These calculated values have been blurred a little, so none is exact

crystal & symmetry & case & functional & remark & charge-conserving binding energy for v_O(+2) + v_Ti(-4) → v_O–v_Ti(-2) [eV] \\
\hline
rutile TiO2 & P42/mnm & 1NN complex of a vacancy left by a missing O atom with the Ti vacancy & approximate HSE06 & sensitive to the host's soft mode & 1.24 \\